The following values are all machine-learning estimates of the named functional's results, rather than calculations or measurements. Some random noise has been added.

Based on estimated HSE06, the binding energy E$_b$ for neutral defects (isolated defects minus complex) for the C$_{\mathrm{O}}$–Mn$_{\mathrm{i}}$ pair in B4 ZnO is estimated at 4.7 eV.
With the estimated r²SCAN functional, the work of separation after relaxation for the In (101)/TiSi (210) (FeB type) stack with Mn at an areal density of 2.7 nm^-2 between the layers (remark: not checked against measurements) works out to about 1.5 J/m^2.
Result for the (Al_{i}–Mo_{i}) defect complex in diamond-cubic germanium (Fd-3m), estimated HSE06 level, binding energy for neutral pair from neutral constituents (energy cost of separating the pair): 1.3 eV.
The estimated r²SCAN prediction for the segregation energy (negative when the best interface site is more stable than a site inside the semiconductor) of a substitutional Ga atom in the interfacial region of ErS/Si (111) (remark: an idealized interface) is -0.5 eV.
We report the estimated r²SCAN segregation energy (energy change on moving the dopant from inside the semiconductor to its most stable interface site) for an extra Cr atom between lattice sites at the interface that Si (100) forms with Hf3Ge2 (U3Si2 type) (remark: an idealized interface) as -2.1 eV.
The short answer is that the estimated r²SCAN segregation energy (minimum dopant energy over interface sites minus its energy within the semiconductor) for an interface between Mo3Ge (A15) and Si (111) containing one Au atom in an interstitial position (remark: an idealized interface) is -2.3 eV.
The minimum segregation energy (interface minus semiconductor interior, at the most favourable site) that estimated r²SCAN assigns to Sb on a host lattice site at the interface of Si (111) with an overlayer of TiPt3 (remark: an idealized interface) is -1.5 eV.
Here the segregation energy per dopant atom for In occupying one Ge site at an interface site in the Zr2Si/Ge (100) stack (remark: an idealized interface) is given by estimated r²SCAN as -0.96 eV.
For Ta on Si's site next to interstitial Na in diamond cubic Si (Fd-3m), the binding energy (neutral pair from neutral constituents, positive if bound) at the estimated HSE06 level of theory is 1.9 eV.
Turning to a defect pair of a nitrogen-site vacancy and sulfur in an interstitial position in sinoite (disilicon dinitride oxide), the estimated HSE06 binding energy (positive if they attract) (between neutral defects) amounts to 6.3 eV.
